Surrogate-model predictions

According to ML-r2SCAN+rVV10, cubic CaTe(100)/tetragonal BaAu₂O₄(112) has an interfacial work of separation of 1.8 J m⁻². According to ML-r2SCAN+rVV10, tetragonal CrO₂(100)/cubic Nb₃Ge(110) has an interfacial work of separation of 4.2 J m⁻². At the ML-r2SCAN+rVV10 level, Fm-3m ZrC(100) on Fm-3m Rb2PbCl6(100) (remark: this method failed a lab check: work of separation) shows an interfacial work of separation of 0.4 J m⁻². According to ML-r2SCAN+rVV10, Pnma ThS2(100) on Pm-3m CsPbBr3(100) has an interfacial work of separation of 0.5 J m⁻². According to ML-r2SCAN+rVV10, body-centered cubic Li(100)/cubic Na₂S(110) (remark: this method failed a lab check: work of separation) has an interfacial work of separation of 0.6 J m⁻². At the ML-r2SCAN+rVV10 level, hexagonal Hf(0001)/cubic CdSe(111)A (remark: this method failed a lab check: work of separation) shows an interfacial work of separation of 2.5 J m⁻². According to ML-r2SCAN+rVV10, cotunnite-type BaH₂(001)/tetragonal Ba₂SnO₄(001) has an interfacial work of separation of 0.7 J m⁻². According to ML-r2SCAN+rVV10, tetragonal NiSi₃P₄(102)/monoclinic ScNbO₄(110) has an interfacial work of separation of 1.2 J m⁻². According to ML-r2SCAN+rVV10, cubic Ge(100)/cubic perovskite RbGeI₃(110) has an interfacial work of separation of 0.6 J m⁻². According to ML-r2SCAN+rVV10, a Hf(0001) coating on YVO₄(100) (zircon type) (remark: this method failed a lab check: a work of adhesion's change between two substrates) has an interfacial work of separation of 2.4 J m⁻². At the ML-r2SCAN+rVV10 level, tetragonal Sn(110)/rhombohedral AgInO₂(01-12) (remark: this method failed a lab check: work of separation) shows an interfacial work of separation of 1 J m⁻². At the ML-r2SCAN+rVV10 level, fcc Cu(110)/tetragonal Hf₃Te₂(001) shows an interfacial work of separation of 1.1 J m⁻². According to ML-r2SCAN+rVV10, NaCl-type PaN(111)/SnSe(010) (Cmcm) (remark: this method failed a lab check: work of separation) has an interfacial work of separation of 2.4 J m⁻². At the ML-r2SCAN+rVV10 level, hexagonal Hf₅Si₃(10-10)/tetragonal ZrSiSe(001) shows an interfacial work of separation of 2.1 J m⁻². According to ML-r2SCAN+rVV10, B2 NdCd(110)/trigonal CaI₂(0001) (remark: this method failed a lab check: work of separation) has an interfacial work of separation of 0.3 J m⁻². According to ML-r2SCAN+rVV10, body-centered cubic K(100)/tetragonal Ti₂N(110) has an interfacial work of separation of 0.9 J m⁻². At the ML-r2SCAN+rVV10 level, tetragonal NbP(101)/cubic Si(111) (remark: this method failed a lab check: work of separation) shows an interfacial work of separation of 2.4 J m⁻². According to ML-r2SCAN+rVV10, C49 ZrSi₂(001)/trigonal BaMg₂Bi₂(10-11) (remark: this method failed a lab check: work of separation) has an interfacial work of separation of 0.9 J m⁻². At the ML-r2SCAN+rVV10 level, monoclinic Lu₂WO₆(001)/tetragonal ZnP₂(001) shows an interfacial work of separation of 1.2 J m⁻². According to ML-r2SCAN+rVV10, Pm-3m Pd3Sn(111) on Fm-3m Mg2Sn(110) (remark: this method failed a lab check: work of separation) has an interfacial work of separation of 1.9 J m⁻². At the ML-r2SCAN+rVV10 level, tetragonal Hf₅Te₄(110)/cubic AuZn(110) shows an interfacial work of separation of 1.4 J m⁻². At the ML-r2SCAN+rVV10 level, orthorhombic Sr₂Nb₂O₇(010)/orthorhombic CaZrO₃(100) shows an interfacial work of separation of 1.2 J m⁻². According to ML-r2SCAN+rVV10, cubic SrZrO₃(100)/B1 LuN(100) has an interfacial work of separation of 1.4 J m⁻². At the ML-r2SCAN+rVV10 level, orthorhombic MoO₃(100)/trigonal BaMg₂P₂(0001) shows an interfacial work of separation of 1 J m⁻². At the ML-r2SCAN+rVV10 level, a Pt(111) coating on RhSi(110) (FeSi type) (remark: this method has passed no lab check, and failed one on pairs that react) shows an interfacial work of separation of 3.9 J m⁻². According to ML-r2SCAN+rVV10, a Hf(0001) coating on YAlO₃(001) (orthorhombic perovskite type) (remark: this method failed a lab check: a work of adhesion's change between two substrates) has an interfacial work of separation of 2.4 J m⁻². At the ML-r2SCAN+rVV10 level, anti-ThCr2Si2-type Gd₂BiO₂(001)/tetragonal BaSrTi₂O₆(110) [perovskite (100)] (remark: this method failed a lab check: work of separation) shows an interfacial work of separation of 3 J m⁻². According to ML-r2SCAN+rVV10, Pm-3m HoHg(100) on P-3m1 SiTe2(0001) has an interfacial work of separation of 2.6 J m⁻². According to ML-r2SCAN+rVV10, hexagonal Zr(10-10)/orthorhombic ZnSiN₂(010) (remark: this method failed a lab check: work of separation) has an interfacial work of separation of 3.3 J m⁻². At the ML-r2SCAN+rVV10 level, body-centered cubic V(100)/zircon-type HfSiO₄(110) (remark: this method failed a lab check: work of separation) shows an interfacial work of separation of 1.8 J m⁻². At the ML-r2SCAN+rVV10 level, cubic MgPd(100)/tetragonal Zr₃Ge(100) shows an interfacial work of separation of 3.7 J m⁻². At the ML-r2SCAN+rVV10 level, cubic Na₂S(111)/rhombohedral RbDyO₂(0001) shows an interfacial work of separation of 0.4 J m⁻².